# Values estimated by a neural network for real and hypothetical materials

Ca3Ta2O8 (C2/c)
functional: ML-r2SCAN
n-type DOS effective mass: 5.8 mₑ

Mg2Mo3O8 (I4/mcm)
functional: ML-r2SCAN+U
phonon free energy Fph(1000 K): -175 meV atom⁻¹

Sn6SbPPt24 (Pna21)
functional: ML-r2SCAN
lowest plasmon energy ħω_pl: 21.4 eV

PbVO3Cl (Pnma)
functional: ML-r2SCAN+rVV10
Debye temperature (ΘD): 270 K